Al$_{0.45}$Y$_{0.24}$Si$_{0.19}$Hf$_{0.12}$O$_{1.309}$N$_{0.231}$ glass | ML-r2SCAN+rVV10 (remark: a learned potential made the glass) | tensile modulus 130 GPa
(ZrO$_{2}$)$_{0.771}$(Al$_{2}$O$_{3}$)$_{0.117}$(SiO$_{2}$)$_{0.112}$ glass | ML-r2SCAN+rVV10 (remark: a learned potential made the glass) | tensile modulus 134 GPa
amorphous Zr95H5 at 2.414 g/cm³ | ML-r2SCAN+rVV10 (remark: a learned potential made the glass) | tensile modulus 75 GPa
amorphous Co83Zr13W4 | ML-r2SCAN (remark: a learned potential made the glass; the modulus is about 15% above a fully relaxed glass's) | tensile modulus 147 GPa
glassy Ta$_{51}$Al$_{28}$Cu$_{21}$ | ML-r2SCAN (remark: a learned potential made the glass; the modulus is about 15% above a fully relaxed glass's) | tensile modulus 145 GPa
amorphous Co63Hf21Nb16 | ML-r2SCAN (remark: a learned potential made the glass; the modulus is about 15% above a fully relaxed glass's) | tensile modulus 133 GPa
Ge$_{38}$As$_{8}$Sb$_{28}$Se$_{26}$ glass | ML-r2SCAN+rVV10 (remark: a learned potential made the glass) | tensile modulus 36.9 GPa
(Nb$_{2}$O$_{5}$)$_{0.676}$(La$_{2}$O$_{3}$)$_{0.284}$(SiO$_{2}$)$_{0.039}$ glass | ML-r2SCAN+rVV10 (remark: a learned potential made the glass) | tensile modulus 72 GPa
amorphous Zr58La23Hf11Ta8 oxide | ML-r2SCAN+rVV10 (remark: a learned potential made the glass) | tensile modulus 119 GPa
Hf$_{0.93}$Si$_{0.04}$Al$_{0.03}$O$_{1.055}$N$_{0.62}$ glass | ML-r2SCAN+rVV10 (remark: a learned potential made the glass) | tensile modulus 164 GPa
Zr$_{0.45}$Hf$_{0.38}$Si$_{0.09}$Lu$_{0.08}$O$_{1.084}$N$_{0.584}$ glass | ML-r2SCAN+rVV10 (remark: a learned potential made the glass) | tensile modulus 147 GPa
amorphous N55Si45 at 2.551 g/cm³ | ML-r2SCAN+rVV10 (remark: a learned potential made the glass) | tensile modulus 194 GPa